Machine-learning estimates, not calculations

P3121 BeF2(10-10) on R-3m TlSbTe2(0001) was studied in surrogate r²SCAN+rVV10, where its ideal work of separation (W<sub>sep</sub>) equals 0.3 J/m^2. Within surrogate r²SCAN+rVV10, tetragonal NbP(001) on a β-KBiS<sub>2</sub>(11-20) substrate (remark: this method failed a lab check: work of separation) is found to have an ideal work of separation (W<sub>sep</sub>) of 1.85 J/m^2. P63/mmc Zn(0001) on P63mc AlN(10-10) was studied in surrogate r²SCAN+rVV10 (remark: this method failed a lab check: work of separation), where its ideal work of separation (W<sub>sep</sub>) equals 1.45 J/m^2. Within surrogate r²SCAN+rVV10, hexagonal La(0001) on a cubic Ir(111) substrate is found to have an ideal work of separation (W<sub>sep</sub>) of 4.43 J/m^2. Within surrogate r²SCAN+rVV10, orthorhombic Pd<sub>3</sub>Te<sub>2</sub>(110) on an antifluorite Mg<sub>2</sub>Si(111) substrate (remark: this method failed a lab check: work of separation) is found to have an ideal work of separation (W<sub>sep</sub>) of 1.63 J/m^2. Within surrogate r²SCAN+rVV10, Pbam Pb3O4(110) on Fd-3m Ge(111) is found to have an ideal work of separation (W<sub>sep</sub>) of 1.06 J/m^2. Within surrogate r²SCAN+rVV10, P4/mmm MnPd(001) on R-3 Pd20Te7(01-12) is found to have an ideal work of separation (W<sub>sep</sub>) of 3.31 J/m^2. Within surrogate r²SCAN+rVV10, orthorhombic ScSi(111) on a cubic MgS(100) substrate (remark: this method failed a lab check: work of separation) is found to have an ideal work of separation (W<sub>sep</sub>) of 0.54 J/m^2. Within surrogate r²SCAN+rVV10, R-3c AlF3(11-20) on Pmc21 ScAlN2(110) [wurtzite (10-10)] is found to have an ideal work of separation (W<sub>sep</sub>) of 2.32 J/m^2. trigonal Ti<sub>6</sub>O(0001) on a bcc Li(110) substrate was studied in surrogate r²SCAN+rVV10, where its ideal work of separation (W<sub>sep</sub>) equals 2.04 J/m^2. Within surrogate r²SCAN+rVV10, trigonal MgI<sub>2</sub>(0001) on a rhombohedral Ga<sub>2</sub>O<sub>3</sub>(0001) substrate is found to have an ideal work of separation (W<sub>sep</sub>) of 0.3 J/m^2. Within surrogate r²SCAN+rVV10, I4/mmm ZrH2(101) on P6/mmm YGa2(10-11) is found to have an ideal work of separation (W<sub>sep</sub>) of 1.96 J/m^2. monoclinic TiO(201) on a cubic YPd<sub>3</sub>(110) substrate was studied in surrogate r²SCAN+rVV10, where its ideal work of separation (W<sub>sep</sub>) equals 2.86 J/m^2. cubic FeCo(110) on an orthorhombic Sr<sub>2</sub>Sn(001) substrate was studied in surrogate r²SCAN+rVV10 (remark: this method failed a lab check: work of separation), where its ideal work of separation (W<sub>sep</sub>) equals 1.86 J/m^2. Pm-3m TbHg(100) on Pa-3 RuSe2(100) was studied in surrogate r²SCAN+rVV10 (remark: this method failed a lab check: work of separation), where its ideal work of separation (W<sub>sep</sub>) equals 3.16 J/m^2. Pm-3m ErMg(100) on P21 HfZrO4(001) [ferroelectric hafnia (100)] was studied in surrogate r²SCAN+rVV10 (remark: this method failed a lab check: work of separation), where its ideal work of separation (W<sub>sep</sub>) equals 3.18 J/m^2. Within surrogate r²SCAN+rVV10, cubic PdCu<sub>3</sub>(111) on a hexagonal Ti(0001) substrate is found to have an ideal work of separation (W<sub>sep</sub>) of 4.36 J/m^2. Within surrogate r²SCAN+rVV10, orthorhombic V<sub>3</sub>B<sub>4</sub>(001) on a tetragonal RbAgO(110) substrate (remark: this method failed a lab check: work of separation) is found to have an ideal work of separation (W<sub>sep</sub>) of 2.38 J/m^2. Within surrogate r²SCAN+rVV10, rhombohedral KLaO<sub>2</sub>(0001) on a cubic ZnS(111)B substrate is found to have an ideal work of separation (W<sub>sep</sub>) of 1.03 J/m^2. Within surrogate r²SCAN+rVV10, C15 LuIr<sub>2</sub>(111) on a hexagonal BeO(0001)A substrate (remark: this method failed a lab check: work of separation) is found to have an ideal work of separation (W<sub>sep</sub>) of 3.09 J/m^2. I4/m Nb5Se4(110) on Fm-3m HfC(100) was studied in surrogate r²SCAN+rVV10, where its ideal work of separation (W<sub>sep</sub>) equals 1.52 J/m^2. hexagonal Hf<sub>2</sub>S(0001) on a tetragonal PbF<sub>4</sub>(001) substrate was studied in surrogate r²SCAN+rVV10 (remark: this method failed a lab check: work of separation), where its ideal work of separation (W<sub>sep</sub>) equals 8.88 J/m^2. cubic TaN(100) on a TiSi<sub>2</sub>(021) [Cmcm] substrate was studied in surrogate r²SCAN+rVV10, where its ideal work of separation (W<sub>sep</sub>) equals 2.18 J/m^2. Within surrogate r²SCAN+rVV10, the Al-terminated 211 MAX-structured Ta<sub>2</sub>AlC(0001)/Ta(110) interface (remark: this method has passed no lab check, and failed one on pairs that react) is found to have a separation work of 4.39 J/m^2.